A fitted model's guesses (not calculations):

With ML-optB86b-vdW, we obtain for the C14 HoOs2(10-11) surface a workfunction of 3.42 eV.
With ML-DFT-HSE06, we obtain for Te(Al) in Al2K2S3Te (space group #5) (remark: further charges may be stable) an acceptor level (0/-) above Ev of 1.82 eV.